# Surrogate-model predictions for known or invented materials (not first-principles results)

[ML-hybrid DFT (HSE06)] Tl4O(CO3) (Pc), (110) surface, from the bulk band edges: ionization energy = 5.25 eV
[ML-r2SCAN+rVV10] C6F12Cl2GeSe2 (Cmc21, no. 36), (110) surface plane, from the bulk band edges: ionization energy = 6.88 eV
[ML-hybrid DFT (HSE06)] InAlGaF6 (Cmce, no. 64), (010) surface plane, from the bulk band edges: ionization energy = 6.13 eV
[ML-hybrid DFT (HSE06)] Mg8GaAg3Hg2N2O18 (Cmm2, no. 35), (100) surface plane, from the bulk band edges: ionization energy = 6.13 eV
[ML-hybrid DFT (HSE06)] Tl3ScF6 (Fm-3m, no. 225), (311) surface plane, from the bulk band edges: ionization energy = 6.61 eV
[ML-DFT (r2SCAN)] AuHf7O16 (P1, no. 1), (111) surface plane, from the bulk band edges: ionization energy = 6.42 eV
[ML-r2SCAN+U] SnVSbO6 (P-31c), (10-11) surface, from the bulk band edges: ionization energy = 5.95 eV
[ML-hybrid DFT (HSE06)] Al6SnO11 (C2/m, no. 12), (31-1) surface plane, from the bulk band edges: ionization energy = 8.60 eV
[ML-r2SCAN+rVV10] chalcopyrite-ordered InGaAs2, (001) surface plane, from the bulk band edges: ionization energy = 4.90 eV
[ML-hybrid DFT (HSE06)] GaP (P42/mnm, no. 136), (221) surface plane, from the bulk band edges: ionization energy = 5.62 eV
[ML-hybrid DFT (HSE06)] MnCoF10 (C2, no. 5), (100) surface plane, from the bulk band edges: ionization energy = 11.02 eV
[ML-hybrid DFT (HSE06)] GdCr3(BO3)4 (R32, no. 155), (21-31) surface plane, from the bulk band edges: ionization energy = 7.15 eV
[ML-r2SCAN+rVV10] AgNb2AsS10 (C2/c, no. 15), (110) surface plane, from the bulk band edges: ionization energy = 5.30 eV
[ML-hybrid DFT (HSE06)] Zn2Pt3O8 (P4332, no. 212), (110) surface plane, from the bulk band edges: ionization energy = 7.56 eV
[ML-hybrid DFT (HSE06)] Ac5Sn3N9 (P32), (11-21) surface, from the bulk band edges: ionization energy = 3.96 eV
[ML-DFT (r2SCAN)] SrCaO2 (I41/amd), (100) surface, from the bulk band edges: ionization energy = 4.05 eV